Estimated by a model fitted to DFT

compound, space group, system, functional, remark, result
rhombohedral LaAlO3, R-3c, P on La's site next to W on Al's site, surrogate HSE06 hybrid DFT, shallow levels aren't counted, (2+/1+) level relative to the valence band maximum 3.44 eV
diamond cubic Si, Fd-3m, N on Si's site next to interstitial Si, estimated HSE06 hybrid DFT, shallow levels aren't counted, (1+/1−) level relative to the valence band maximum 0.66 eV
monoclinic HfO2, -, Si atom occupying an O lattice site next to a Lu atom occupying a Hf lattice site, surrogate HSE06 hybrid DFT, shallow levels aren't counted, (0/1−) level relative to the valence band maximum 3.22 eV
monoclinic HfZrO4, Pc, "interstitial Cu next to a Mg atom occupying a Hf lattice site, an ordered alloy", estimated HSE06 hybrid DFT, shallow levels aren't counted, (1+/0) level relative to the valence band maximum 0.99 eV
4H-SiC, P63mc, Ga on Si's site next to In on Si's site, estimated HSE06 hybrid DFT, shallow levels aren't counted, (1−/2−) level relative to the valence band maximum 1 eV